Approximate values: calculated results with some random noise added.

Entry for Cu hopping between interstitial positions in silicon dioxide (P3221, trigonal, α-quartz, q=+1): approximate HSE06 migration barrier (along [0 0 1]) = 0.43 eV.
Approximate r2SCAN migration barrier (along [0 0 1]) for Pt hopping between interstitial positions in disilicon dinitride oxide (Cmc21, orthorhombic, orthorhombic, q=0): 1.04 eV.
Evaluating the migration barrier (within the (0 0 1) plane) for Na hopping between interstitial positions in InGaAs2 (P-4m2, tetragonal, ordered zinc-blende, q=+1) with approximate HSE06 gives about 1.0 eV.
For the migration barrier (in all three dimensions) of Si hopping between interstitial positions in strontium titanium oxide (I4/mcm, tetragonal, tetragonal, q=+4), approximate r2SCAN yields about 1.3 eV.
Here the migration barrier (in all three dimensions) for N hopping between interstitial positions in aluminium arsenide (F-43m, cubic, zinc-blende, q=0, unpaired electrons: 1) is given by approximate HSE06 as 1.43 eV.
